Within ML-r²SCAN, a dilute Si impurity in tungsten [Pm-3n, #223] is found to have a heat of solution from its element of 0.2 eV.